Approximate values from a learned model for real and hypothetical materials

We ran ML-r2SCAN+rVV10 shifted to the HSE06 gap on C7H4P4O3Cd (P21/c) and found that its birefringence at long wavelengths is 0.212.